Surrogate-model predictions

crystal	space group	case	method	remark	result
Si-I	-	nearest-neighbor Mn_i–Mn_i pair	ML-HSE06	shallow levels aren't counted	(2+/1+) charge transition level above the VBM 0.69 eV
Cu	Fm-3m, no. 225	carbon–vacancy pair moving on the copper sublattice, fcc	ML-estimated r2SCAN	-	migration barrier 0.86 eV
monoclinic HfO2	-	nearest-neighbor W_Hf–Li_i pair	ML-predicted HSE06	shallow levels aren't counted	(2+/1+) charge transition level above the VBM 3.27 eV
bixbyite In2O3	-	nearest-neighbor B_In–W_In pair	ML-HSE06	-	binding energy of the complex for neutral pair from neutral constituents (energy cost of separating the pair) 0.6 eV
2H-WSe2	P63/mmc	Sc on W's site next to Ta on W's site	estimated HSE06	-	binding energy of the complex for Sc_W[0] + Ta_W[1-] -> (Sc_W-Ta_W)[1-] (energy cost of separating the pair) 0.11 eV
wurtzite AlN	P6_3mc, no. 186	nearest-neighbor Be_Al–C_Al pair	surrogate HSE06	shallow levels aren't counted	(0/2-) charge transition level above the VBM 4.52 eV
low quartz (SiO2)	-	nearest-neighbor F_O–S_O pair	ML-HSE06	-	binding energy of the complex for F_O[1+] + S_O[1+] -> (F_O-S_O)[2+] (energy cost of separating the pair) -0.47 eV
β-Si3N4	P63/m	Na on Si's site next to Re on Si's site	ML-predicted HSE06	shallow levels aren't counted	(2+/1+) charge transition level above the VBM 0.31 eV
2H-WS2	P6_3/mmc, no. 194	nearest-neighbor Hf_W–N_S pair	ML-HSE06	shallow levels aren't counted	(1-/2-) charge transition level above the VBM 0.88 eV
ordered Hf0.5Zr0.5O2	Pc, no. 7	nearest-neighbor Lu_Hf–Y_Hf pair, an ordered alloy	estimated HSE06	-	binding energy of the complex for Lu_Hf[1+] + Y_Hf[1+] -> (Lu_Hf-Y_Hf)[2+] (energy cost of separating the pair) 0.74 eV
diamond-cubic Ge	Fd-3m	interstitial Cu next to interstitial F	surrogate HSE06	-	binding energy of the complex for Cu_i[1+] + F_i[1-] -> (Cu_i-F_i)[0] (energy cost of separating the pair) 0.46 eV
α-Al2O3	R-3c	Sc on Al's site next to interstitial vanadium (V, which isn't a vacancy)	ML-HSE06	-	binding energy of the complex for Fermi level at the valence band maximum (energy cost of separating the pair) 0.02 eV